Estimates, from a fitted model

# ML-estimated bulk modulus [gigapascals]; ML-estimated Debye temperature [K]; ML-estimated enthalpy of formation [eV/atom]; ML-estimated indentation hardness [gigapascals]; ML-estimated melting point [K]
HfRu2: 243 311 -0.40 8.1 2300
TiNi2B2: 240 633 -0.64 17.5 1900
EuCuO3: 163 418 -2.06 7.5 1600
Pd5Si: 182 292 -0.41 4.48 1500
Ca2SmRe2H21: 33.9 359 -0.26 2.17 750
YOCo2: 142 358 -1.33 8.0 1700
Ti0.1Nb0.9FeSb: 154 382 -0.34 7.4 1800
KS3: 14.7 218 -0.63 0.94 560
AsSe3Zn: 31.9 199 -0.36 1.51 830
Cs3ErSi2S7: 22.5 192 -1.55 1.86 1300
LaBaO3 [No. 62]: 91 314 -3.21 4.53 2200
Nb0.33Mo0.67B2: 283 757 -0.51 21.7 2800
Lu6HoAs2: 64 206 -0.75 3.37 1900
IrBrO: 42.7 183 -0.54 5.0 1100
MnSb2O7: 161 529 -1.63 10.1 1500
Mg0.89Fe0.11O: 163 845 -2.89 9.0 2300
Tb3CO: 111 337 -1.57 6.5 2200
F2: 4.01 157 -0.22 0.52 78
Y6VTe2: 60 240 -0.74 2.92 1800
Te3In1.8Sb0.2: 24.9 155 -0.37 1.36 900
Ni2N: 203 411 0.06 5.2 1300
Ni2W3N: 372 415 -0.18 15.4 2000
ScMo3O10: 36.8 335 -2.30 5.1 1200
Mn3Bi4O8 [No. 139]: 72 249 -1.54 3.20 1300